Surrogate-model predictions

Compound; Method; Remark; Result
R-3m Sb(01-15) on R-3m CaUO4(01-12); estimated r²SCAN+rVV10; this method failed a lab check: work of separation; work of separation per unit area 0.4 J/m^2
ThTe(111) (Pm-3m)/Al2O3(0001) (R-3c); estimated r²SCAN+rVV10; this method failed a lab check: work of separation; work of separation per unit area 1.9 J/m^2
ErAs(100) (Fm-3m)/K2PtCl4(111) (P4/mmm); estimated r²SCAN+rVV10; this method failed a lab check: work of separation; work of separation per unit area 0.6 J/m^2
interface between Sb(0001) and RuO2(101); estimated r²SCAN+rVV10; this method has passed no lab check, and failed one on pairs that react; interface separation energy 0.8 J/m^2
Y2Ti2O7(100) (Fd-3m)/Gd2Ti2O7(100) (Fd-3m); estimated r²SCAN+rVV10; -; work of separation per unit area 1.7 J/m^2
V3S(101) (I-42m)/Li(100) (Im-3m); estimated r²SCAN+rVV10; -; work of separation per unit area 1.7 J/m^2
HoRh(111) (Pm-3m)/Zr2Ni(110) (I4/mcm); estimated r²SCAN+rVV10; -; work of separation per unit area 4 J/m^2
Al(110) (Fm-3m)/Mg3Nb6O11(10-10) (P-3m1); estimated r²SCAN+rVV10; this method failed a lab check: work of separation; work of separation per unit area 1.9 J/m^2